Surrogate-model predictions

According to surrogate r²SCAN+rVV10, rhombohedral KNdTe2(0001) with an orthorhombic YGe(001) overlayer (remark: this method failed a lab check: work of separation) has an ideal work of separation of 0.31 J/m^2.

According to surrogate r²SCAN+rVV10, cubic ZnS(110) with a pyrochlore Bi2Ir2O7(110) overlayer (remark: this method failed a lab check: work of separation) has an ideal work of separation of 0.94 J/m^2.

At the surrogate r²SCAN+rVV10 level, perovskite CaSnO3(001) with a tetragonal CuMnAs(001) overlayer (remark: this method failed a lab check: work of separation) shows an ideal work of separation of 1.86 J/m^2.

At the surrogate r²SCAN+rVV10 level, β-W(100) with a hexagonal AlB2(0001) overlayer shows an ideal work of separation of 5.34 J/m^2.

At the surrogate r²SCAN+rVV10 level, tetragonal SnO2(110) with a body-centered tetragonal In(110) overlayer (remark: this method failed a lab check: work of separation) shows an ideal work of separation of 1.27 J/m^2.

According to surrogate r²SCAN+rVV10, Pm-3m FeCo(110) on Cmcm YGe(010) has an ideal work of separation of 3.14 J/m^2.

According to surrogate r²SCAN+rVV10, hexagonal La(0001) with a tetragonal TaAs(103) overlayer has an ideal work of separation of 2.59 J/m^2.

At the surrogate r²SCAN+rVV10 level, rhombohedral Bi3Se4(0001) with an antifluorite Rh2P(110) overlayer shows an ideal work of separation of 1.3 J/m^2.

According to surrogate r²SCAN+rVV10, rock-salt LiF(100) with a β-NaN3(11-20) overlayer has an ideal work of separation of 0.34 J/m^2.

According to surrogate r²SCAN+rVV10, tetragonal ZnP2(001) with a fcc Ag(100) overlayer (remark: this method failed a lab check: work of separation) has an ideal work of separation of 1.15 J/m^2.

According to surrogate r²SCAN+rVV10, orthorhombic SiS2(010) with a tetragonal LaCuOS(001) overlayer has an ideal work of separation of 0.62 J/m^2.

At the surrogate r²SCAN+rVV10 level, cubic TaIr3(111) with a hexagonal SrPd5(0001) overlayer shows an ideal work of separation of 4.47 J/m^2.

At the surrogate r²SCAN+rVV10 level, cubic SrTiO3(100) with a spinel Co3O4(100) overlayer shows an ideal work of separation of 2.36 J/m^2.

At the surrogate r²SCAN+rVV10 level, Ta(110) on NbN(001) (remark: this method has passed no lab check, and failed one on pairs that react) shows an ideal work of separation of 3.29 J/m^2.

At the surrogate r²SCAN+rVV10 level, L12 CuAu3(110) with a B27-TiB(001) overlayer shows an ideal work of separation of 3.58 J/m^2.

According to surrogate r²SCAN+rVV10, trigonal La2O3(0001) with a rhombohedral CrCl3(0001) overlayer has an ideal work of separation of 0.27 J/m^2.